- N9H4Cl4 (Pna21): ML-r²SCAN + spin-orbit coupling spin-splitting coefficient αVB 0.0698 eV Å
- Cs6Na3As3Ru2I6Br18 (No. 225): ML-r²SCAN + spin-orbit coupling spin-splitting coefficient αVB 0.0000 eV Å